Within ML-r²SCAN, orthorhombic Hf2CoLaN4 (Cmcm, orthorhombic) is found to have a formation enthalpy of -1.49 eV/atom.

Within ML-r2SCAN+U, LiAg3O2 (Ibam) is found to have a formation enthalpy of -0.69 eV/atom.

Within ML-r2SCAN+U, tetragonal CuCl2 (I41/a, tetragonal) is found to have a formation enthalpy of -0.72 eV/atom.

Within ML-r²SCAN, orthorhombic Ni3V5Mn5Sc2Ac2 (Cmcm, orthorhombic) is found to have a formation enthalpy of -0.11 eV/atom.

orthorhombic Ga2Al4N (Pbam, orthorhombic) was studied in ML-r2SCAN+rVV10, where its formation enthalpy equals -0.30 eV/atom.

orthorhombic Ir4Nb3Ta (Pmma, orthorhombic) was studied in ML-r²SCAN, where its formation enthalpy equals -0.59 eV/atom.

Within ML-r2SCAN+U+rVV10, triclinic HfUCl6 (P-1, triclinic) is found to have a formation enthalpy of -2.09 eV/atom.

Within ML-r2SCAN+rVV10, LuCu4Sb3Pt6 (R3m) is found to have a formation enthalpy of -0.42 eV/atom.

triclinic TcZn16Si15N32 (P1, triclinic) was studied in ML-r²SCAN, where its formation enthalpy equals -0.87 eV/atom.

trigonal Cr2NaRb3O8 (P-3m1, trigonal) was studied in ML-r²SCAN, where its formation enthalpy equals -2.12 eV/atom.

Within ML-r²SCAN, GaBN2 (P21) is found to have a formation enthalpy of -0.77 eV/atom.

CsRb2O (Immm) was studied in ML-r2SCAN+rVV10, where its formation enthalpy equals -0.86 eV/atom.